AgCaS2SeZn (Cmcm, No. 63) was studied in ML-hybrid DFT (HSE06), where its predicted energy gap equals 0.00 eV.